Machine-learning estimates, not calculations

At the ML-r2SCAN level, Ca-site Zr with an adjacent Ca vacancy, q = 0 in CaF2 [Fm-3m] (fluorite-type) shows a rate-limiting migration barrier of 2.79 eV.
According to surrogate r2SCAN, mobile interstitial Si carrying total charge +2 in GaP (zinc-blende) has an energy barrier for diffusion (excluding formation) of 1.34 eV.
At the ML-HSE06 level, the Pd_Si-V_Si complex in silicon shows a neutral binding energy of 2.36 eV.
According to ML-HSE06, a nearest-neighbor pair of a Li_i interstitial and substitutional Ga on the Mg sublattice in rock-salt MgO has a binding energy (positive if they attract) (Ga_Mg(+1) + Li_i(+1) → Ga_Mg–Li_i(+2)) of -0.35 eV.